Estimates, from a fitted model

Columns: ML-estimated compression modulus [GPa]; ML-estimated coefficient of thermal expansion [10⁻⁶/K]; ML-estimated characteristic Debye temperature [K]
AgLiO 61 17.3 273
EuTeO4 107 9.0 349
Rb3CrCl6 17.4 32.4 180
B0.97Al0.03As 139 3.9 642
Zr0.1406Mn0.5624Fe0.247Cu0.05 (Fmmm) 121 14.7 406
pyrochlore Ir2In2O7 224 5.6 405
CsEuFe4P4 58 15.7 334
CaZr2C 77 7.7 322
ordered CaMo0.5W0.5O3 170 9.0 486
PdF 88 14.2 249
CaICl 16.5 25.5 167
OsBa3Se3S2 46.4 14.4 190
AgH2IO 20.0 26.3 145
CrAgTe2 45.6 11.4 143
Er2Ti2S7 (Fd-3m) 87 13.7 323
V2LiBaRbO7 37.7 19.7 299
LiLaSiO4 112 10.5 513
Ga4Mn2Cs2O9 74 10.3 329
Cu2RbHSe2O7 35.8 18.7 275
Sr(InSi)2 55 13.3 285
FeSc2Te2Cl3O7 43.5 10.1 296
CoBr (F-43m) 24.1 23.2 167
FeV6I2O21 54 10.0 340
V4CrS8 85 12.9 404